{"compound": "SrLaNiTaO6", "space_group": "P21/m", "system": "(0 1 1) slab", "method": "ML-r²SCAN+U", "E_surf [J/m2]": 1.32}
{"compound": "amorphous Si66B20P14 oxide", "method": "ML-r²SCAN+rVV10", "remark": "a learned potential made the glass", "Young's modulus [GPa]": 53}
{"compound": "KInSiSe2S", "space_group": "C2/m", "system": "at 300 K", "method": "ML-r²SCAN", "kL (no isotope scattering) [W/(m K)]": 0.56}
{"compound": "Mg4Hg2Te3Se3", "space_group": "Cm", "method": "ML-r²SCAN+rVV10", "isotopically pure average lattice thermal conductivity at 300 K (r2SCAN, BTE) [W/(m K)]": 1.07}
{"compound": "C2H2BClF3N", "space_group": "P-1", "method": "ML-r²SCAN+rVV10", "conduction-band effective mass [mₑ]": 10.4}
{"compound": "K3U2NdS6", "space_group": "C2/m", "method": "ML-r²SCAN+rVV10", "mh* [mₑ]": 2.85}
{"compound": "KNbO3/SrHf0.5Ti0.5O3 heterojunction, pseudomorphic on SrSnO3(001)", "method": "an ML model of a dielectric-dependent hybrid with spin–orbit coupling", "remark": "this method failed a lab check", "conduction band discontinuity ΔEc (positive if higher in SrHf0.5Ti0.5O3) [eV]": 1.52}
{"compound": "Rb2LiTaTe2Se2", "space_group": "C2/c", "method": "ML-r²SCAN+rVV10", "bulk modulus B0 [GPa]": 14.9}
{"compound": "InAs/MgSe0.625Te0.375 heterojunction, pseudomorphic on InAs(001)", "method": "ML-HSE06 with spin–orbit coupling", "remark": "this method failed a lab check", "valence band discontinuity ΔEv (positive if higher in InAs) [eV]": 1.01}
{"compound": "BaPbP", "space_group": "P4/nmm", "system": "(1 1 1) slab", "method": "ML-r²SCAN", "E_surf [J/m2]": 0.34}
{"compound": "C12H8N4O", "space_group": "C2", "method": "ML-DD-RSH-CAM with spin-orbit coupling", "predicted energy band gap [eV]": 4.69}
{"compound": "ordered TiMnSe1.5S1.5", "space_group": "Cccm", "method": "ML-r²SCAN", "unscreened plasma frequency [eV]": 0.81}
{"compound": "glassy Nb2O5–Ga2O3 (51 mol% Nb2O5, 49 mol% Ga2O3)", "method": "ML-r²SCAN", "remark": "a learned potential made the glass", "static relative permittivity": 15.0}
{"compound": "Zn2Gd2O5", "space_group": "R3m", "method": "ML-r²SCAN+rVV10", "predicted energy band gap [eV]": 2.48}
{"compound": "Rb2Li14Ti3O14", "space_group": "Pm-3", "system": "Ti antisite on the Li site (Ti_Li), in the growth limit that most favours this defect", "method": "ML-r²SCAN with HSE06 band edges", "remark": "further charges may be stable", "formation energy with the Fermi level at midgap [eV]": 0.76}
{"compound": "Ba2PdHfO6", "space_group": "Fm-3m", "system": "(1 1 0) slab", "method": "ML-r²SCAN+rVV10", "IP [eV]": 5.83}